Estimated by a model fitted to DFT

compound & method & remark & W$_{sep}$ [J m⁻²] \\
\hline
cubic TaN(100)/NbAs(001) interface & surrogate r2SCAN+rVV10 & - & 3.3 \\
P6/mmm ScB2(10-11) on P-1 HfZrO4(110) [baddeleyite (110)] & surrogate r2SCAN+rVV10 & this method failed a lab check: work of separation & 1.6 \\